All results below come from a machine-learned surrogate that estimates what the named method would give; none is a calculation or measurement. Some random noise has been added.

Note on W(110) on Ni2Si(210) with hydrogen at a dose of 1.3e15 cm^-2 between them (remark: this method has passed no lab check, and failed one on pairs that react): relaxed work of separation with surrogate r²SCAN+rVV10 is 2.3 J/m^2.
In surrogate r²SCAN+rVV10, the relaxed separation work associated with an interface holding manganese at a dose of 8.2e14 cm^-2 between Sn(100) and Mo-terminated Mo2B(001) (remark: this method has passed no lab check, and failed one on pairs that react) is about 3.4 J/m^2.
With surrogate r²SCAN, the relaxed separation work for Cu(111)/Ru-terminated RuSi(111) with titanium at 2.0 atoms per nm² between film and substrate (remark: not checked against measurements) is 2.4 J/m^2.
Density functional theory with surrogate r²SCAN puts the relaxed adhesion energy (work per area to split the interface, minimized over which surface keeps the impurity) for the Co(0001)/Al-terminated LiAlO2(101) boundary decorated with zirconium impurities at 1.3e15 cm⁻² (remark: not checked against measurements) at 2.3 J/m^2.
